Values estimated by a neural network for known or invented materials:

Formula & Method & Remark & Result \\
\hline
Fm-3m BaF2(110) on Cmcm MgTi2O5(001) & ML-r2SCAN+rVV10 with HSE06 band edges & - & VBO (BaF$_{2}$ relative to MgTi$_{2}$O$_{5}$) -2.5 eV \\
BaF$_{2}$(111) [Fm$\bar{3}$m] grown on CdGeAs$_{2}$(100) [I$\bar{4}$2d] & ML-r2SCAN+rVV10 with HSE06 band edges & - & VBO (BaF$_{2}$ relative to CdGeAs$_{2}$) -5.2 eV \\
I-42d ZnGeP2(110) on P42/mnm SnO2(110), fit 2 & ML-r2SCAN+rVV10 with HSE06 band edges & - & VBO (ZnGeP$_{2}$ relative to SnO$_{2}$) 2.5 eV \\
XeIF$_{7}$(001) [I4/m] grown on SrO$_{2}$(001) [I4/mmm] & ML-r2SCAN+rVV10 with HSE06 band edges & - & VBO (XeIF$_{7}$ relative to SrO$_{2}$) -3.0 eV \\
RbTbSe$_{2}$(10$\bar{1}$1) [R$\bar{3}$m] grown on SrCN$_{2}$(11$\bar{2}$0) [R$\bar{3}$m] & ML-r2SCAN+rVV10 with HSE06 band edges & 4f levels left out & VBO (RbTbSe$_{2}$ relative to SrCN$_{2}$) 0.4 eV \\
Cu$_{2}$ZnSnSe$_{4}$(001) [I$\bar{4}$] grown on CaHCl(001) [P4/nmm] & ML-r2SCAN+rVV10 with HSE06 band edges & - & VBO (Cu$_{2}$ZnSnSe$_{4}$ relative to CaHCl) 2.2 eV \\
R-3m Ge4As2Te7(0001) on R-3c AlF3(01-12) & ML-r2SCAN+rVV10 with HSE06 band edges & - & VBO (Ge$_{4}$As$_{2}$Te$_{7}$ relative to AlF$_{3}$) 7.0 eV \\
C2/m HgCdO2(11-1) on Fm-3m ZrO2(111), fit 2 & ML-r2SCAN+rVV10 with HSE06 band edges & - & VBO (HgCdO$_{2}$ relative to ZrO$_{2}$) 0.7 eV \\
CsO(011) [Immm] grown on MoSe$_{2}$(0001) [P6$_{3}$/mmc] & ML-r2SCAN+rVV10 with HSE06 band edges & - & VBO (CsO relative to MoSe$_{2}$) 0.4 eV \\
BaHBr(001) [P4/nmm] grown on SrTiO$_{3}$(110) [Pm$\bar{3}$m] & ML-r2SCAN+rVV10 with HSE06 band edges & - & VBO (BaHBr relative to SrTiO$_{3}$) 1.0 eV \\
BaTiO$_{3}$(210) [P4mm] grown on Bi$_{2}$Se$_{3}$(0001) [R$\bar{3}$m] & ML-r2SCAN+rVV10 with HSE06 band edges & - & VBO (BaTiO$_{3}$ relative to Bi$_{2}$Se$_{3}$) -0.8 eV \\
GaSb(100) [F$\bar{4}$3m] grown on Bi$_{2}$Sn$_{2}$O$_{7}$(110) [Fd$\bar{3}$m] & ML-r2SCAN+rVV10 with HSE06 band edges & - & VBO (GaSb relative to Bi$_{2}$Sn$_{2}$O$_{7}$) 3.0 eV \\
SrF$_{2}$(111) [Fm$\bar{3}$m] grown on Al$_{2}$O$_{3}$(01$\bar{1}$2) [R$\bar{3}$c] & ML-r2SCAN+rVV10 with HSE06 band edges & - & VBO (SrF$_{2}$ relative to Al$_{2}$O$_{3}$) -2.6 eV \\
ZrO$_{2}$(210) [Pca2$_{1}$] grown on RbHoSe$_{2}$(0001) [R$\bar{3}$m] & ML-r2SCAN+rVV10 with HSE06 band edges & 4f levels left out & VBO (ZrO$_{2}$ relative to RbHoSe$_{2}$) -4.7 eV \\
Mg$_{2}$Si(111) [Fm$\bar{3}$m] grown on MgAl$_{2}$C$_{2}$(0001) [P$\bar{3}$m1] & ML-r2SCAN+rVV10 with HSE06 band edges & - & VBO (Mg$_{2}$Si relative to MgAl$_{2}$C$_{2}$) 0.6 eV \\
Bi$_{2}$Te$_{2}$S(0001) [R$\bar{3}$m] grown on NbO$_{2}$(100) [I4$_{1}$/a] & ML-r2SCAN+rVV10 with HSE06 band edges & - & VBO (Bi$_{2}$Te$_{2}$S relative to NbO$_{2}$) -0.1 eV \\
R-3m SnSb2Te4(0001) on I-42d CuInTe2(110) & ML-r2SCAN+rVV10 with HSE06 band edges & - & VBO (SnSb$_{2}$Te$_{4}$ relative to CuInTe$_{2}$) 0.0 eV \\
Fm-3m RbF(100) on P4/nmm BiOBr(001) & ML-r2SCAN+rVV10 with HSE06 band edges & - & VBO (RbF relative to BiOBr) 0.4 eV \\
NaTmS$_{2}$(10$\bar{1}$1) [R$\bar{3}$m] grown on ZnSnSb$_{2}$(101) [I$\bar{4}$2d] & ML-r2SCAN+rVV10 with HSE06 band edges & 4f levels left out & VBO (NaTmS$_{2}$ relative to ZnSnSb$_{2}$) -2.1 eV \\
CaIn$_{2}$P$_{2}$(10$\bar{1}$2) [P6$_{3}$/mmc] grown on Nd$_{2}$S$_{3}$(101) [Pnma] & ML-r2SCAN+rVV10 with HSE06 band edges & 4f levels left out & VBO (CaIn$_{2}$P$_{2}$ relative to Nd$_{2}$S$_{3}$) 1.5 eV \\
Fm-3m Xe(110) on P42/mnm GeO2(100) & ML-r2SCAN+rVV10 with HSE06 band edges & - & VBO (Xe relative to GeO$_{2}$) 1.6 eV \\
MgSb$_{2}$O$_{6}$(100) [P4$_{2}$/mnm] grown on CdS(110) [F$\bar{4}$3m] & ML-r2SCAN+rVV10 with HSE06 band edges & - & VBO (MgSb$_{2}$O$_{6}$ relative to CdS) -1.9 eV \\
ZnS(110) [F$\bar{4}$3m] grown on Al$_{5}$C$_{3}$N(0001) [P6$_{3}$/mmc] & ML-r2SCAN+rVV10 with HSE06 band edges & - & VBO (ZnS relative to Al$_{5}$C$_{3}$N) -1.2 eV \\
GaPO$_{4}$(0001) [P3$_{1}$21] grown on Sb$_{2}$Te$_{3}$(0001) [R$\bar{3}$m] & ML-r2SCAN+rVV10 with HSE06 band edges & - & VBO (GaPO$_{4}$ relative to Sb$_{2}$Te$_{3}$) -3.2 eV \\
LaOF(101) [P4/nmm] grown on MgO(100) [Fm$\bar{3}$m] & ML-r2SCAN+rVV10 with HSE06 band edges & - & VBO (LaOF relative to MgO) -0.4 eV \\
Rb$_{2}$PtC$_{2}$(11$\bar{2}$0) [P$\bar{3}$m1] grown on Mg$_{2}$V$_{2}$O$_{7}$(010) [P$\bar{1}$] & ML-r2SCAN+rVV10 with HSE06 band edges & - & VBO (Rb$_{2}$PtC$_{2}$ relative to Mg$_{2}$V$_{2}$O$_{7}$) 3.8 eV \\
4H SiC(11$\bar{2}$0) grown on SrSe(100) [Fm$\bar{3}$m] & ML-r2SCAN+rVV10 with HSE06 band edges & - & VBO (SiC relative to SrSe) 0.1 eV \\
I41/amd TiO2(112) on R-3m Bi2GeTe4(0001) & ML-r2SCAN+rVV10 with HSE06 band edges & - & VBO (TiO$_{2}$ relative to Bi$_{2}$GeTe$_{4}$) -3.3 eV \\
CdS(11$\bar{2}$0) [P6$_{3}$mc] grown on MoSe$_{2}$(0001) [P6$_{3}$/mmc], coincidence cell 2 & ML-r2SCAN+rVV10 with HSE06 band edges & - & VBO (CdS relative to MoSe$_{2}$) -1.1 eV \\
R-3m Ca2AsI(10-14) on Cmce KO(010) & ML-r2SCAN+rVV10 with HSE06 band edges & - & VBO (Ca$_{2}$AsI relative to KO) 1.6 eV \\
ZnSb$_{2}$O$_{6}$(101) [P4$_{2}$/mnm] grown on CaF$_{2}$(110) [Fm$\bar{3}$m], coincidence cell 2 & ML-r2SCAN+rVV10 with HSE06 band edges & - & VBO (ZnSb$_{2}$O$_{6}$ relative to CaF$_{2}$) 1.7 eV \\
GaO$_{2}$H(100) [Pnma] grown on SiO$_{2}$(001) [I$\bar{4}$2d] & ML-r2SCAN+rVV10 with HSE06 band edges & - & VBO (GaO$_{2}$H relative to SiO$_{2}$) 0.4 eV \\